Zn$_8$H$_7$NS in P4mm by ML-r2SCAN+rVV10 → hole mass 0.63 m_e
Li2ReF7 in C2/c by ML-DFT (r2SCAN) → hole mass 26.5 m_e
CaRbCsH$_2$F$_2$ in P-1 by ML-DFT (r2SCAN) → hole mass 5.1 m_e
C$_2$H$_{12}$TeN$_6$Cu$_4$ in P2$_1$/m by ML-r2SCAN+rVV10 → hole mass 2.60 m_e
C2H15MgNO11S in P-1 by ML-r2SCAN+rVV10 → hole mass 22.3 m_e
dysprosium rhodium fluoride Dy$_2$Rh$_5$F$_{21}$ in P-1 by ML-DFT (r2SCAN) → hole mass 19.0 m_e
K4Ce2Y2UN2O15 in C2/m by ML-DFT (r2SCAN) → hole mass 5.5 m_e
C$_7$H$_7$LaN$_2$O$_8$ in P-1 by ML-r2SCAN+rVV10 → hole mass 11.0 m_e
InRbSO in P-1 by ML-r2SCAN+rVV10 → hole mass 3.01 m_e
copper ruthenium oxide Cu$_2$RuO$_5$ in I4mm by ML-r2SCAN+U → hole mass 2.71 m_e
Ga$_2$RaSi$_2$O$_8$ in P-3 by ML-DFT (r2SCAN) → hole mass 9.9 m_e
Nb(SiO4)(OH) in P-1 by ML-r2SCAN+U → hole mass 3.4 m_e